Machine-learning estimates, not calculations

{"formula": "monoclinic HfZrO4", "sg": "Pc", "case": "complex of a Na-on-Hf substitution and a W-on-Zr substitution, alloy with ordered site occupancy", "xc": "ML-predicted HSE06 hybrid DFT", "association energy for (Na_Hf–W_Zr)⁻² formed from Na_Hf⁻³ + W_Zr⁺¹ (positive = bound) [eV]": 0.82}
{"formula": "cubic Y2O3", "sg": "Ia-3", "case": "complex of a N-on-O substitution and a N interstitial defect", "xc": "surrogate HSE06 hybrid DFT", "association energy for (N_O–N_i)⁺¹ formed from N_O⁰ + N_i⁺¹ (positive = bound) [eV]": 1.98}
{"formula": "wurtzite AlN", "sg": "P63mc", "case": "complex of a Hf-on-Al substitution and a vanadium interstitial defect", "xc": "ML-predicted HSE06 hybrid DFT", "association energy for (Hf_Al–vanadium_i)⁺³ formed from Hf_Al⁺¹ + vanadium_i⁺² (positive = bound) [eV]": -0.9}
{"formula": "monoclinic HfO2", "case": "complex of a Li-on-Hf substitution and a Nb-on-Hf substitution", "xc": "estimated HSE06 hybrid DFT", "association energy for neutral defects (positive = bound) [eV]": 3.09}
{"formula": "4H-SiC", "sg": "P63mc", "case": "complex of an As-on-Si substitution and a Sb-on-C substitution", "xc": "estimated HSE06 hybrid DFT", "association energy for (As_Si–Sb_C)⁰ formed from As_Si⁺¹ + Sb_C⁺¹ + 2 e⁻ (positive = bound) [eV]": 0.23}
{"formula": "cuprite Cu2O", "case": "complex of a B-on-Cu substitution and a K interstitial defect", "xc": "estimated HSE06 hybrid DFT", "association energy for (B_Cu–K_i)⁺¹ formed from B_Cu⁰ + K_i⁺¹ (positive = bound) [eV]": 0.34}
{"formula": "BN", "sg": "F-43m", "case": "Ca on B's site next to Si on B's site", "xc": "ML-estimated HSE06 hybrid DFT", "association energy for EF at the CBM (positive = bound) [eV]": 0.57}
{"formula": "beta-Ga2O3", "case": "complex of a Mn interstitial defect and a native O interstitial", "xc": "estimated HSE06 hybrid DFT", "association energy for (Mn_i–O_i)⁻¹ formed from Mn_i⁺¹ + O_i⁻² (positive = bound) [eV]": 1.59}